Surrogate-model predictions

Compound & Functional & Remark & Result \\
\hline
TiSi$_{2}$(001) (Cmcm) grown on TiAl$_{3}$(001) (I4/mmm) & surrogate r²SCAN+rVV10 & - & work of separation per unit area 3.14 J/m^2 \\
P-6m2 MoP(0001) on P4/nmm LaOF(100) & surrogate r²SCAN+rVV10 & this method failed a lab check: work of separation & work of separation per unit area 1.37 J/m^2 \\
Nb$_{3}$Se$_{4}$(10$\bar{1}$0) (P6$_{3}$/m) grown on PtCoO$_{2}$(01$\bar{1}$2) (R$\bar{3}$m) & surrogate r²SCAN+rVV10 & - & work of separation per unit area 1.54 J/m^2 \\
Th(111) (Fm$\bar{3}$m) grown on TiN(100) (Fm$\bar{3}$m) & surrogate r²SCAN+rVV10 & - & work of separation per unit area 2.14 J/m^2 \\
In(101) on BaO(001) (rock salt structure) & surrogate r²SCAN+rVV10 & this method failed a lab check: a work of adhesion's change between two substrates & interface separation energy 0.74 J/m^2 \\
Ba$_{3}$MgNb$_{2}$O$_{9}$(11$\bar{2}$0) (P$\bar{3}$m1) grown on Bi$_{2}$MgO$_{6}$(110) (P4$_{2}$/mnm) & surrogate r²SCAN+rVV10 & - & work of separation per unit area 1.78 J/m^2 \\
PtCoO$_{2}$(0001) (R$\bar{3}$m) grown on W(110) (Im$\bar{3}$m) & surrogate r²SCAN+rVV10 & - & work of separation per unit area 7.12 J/m^2 \\
ZrO$_{2}$(100) (P4$_{2}$/nmc) grown on SrZn$_{2}$P$_{2}$(0001) (P$\bar{3}$m1) & surrogate r²SCAN+rVV10 & - & work of separation per unit area 1.24 J/m^2 \\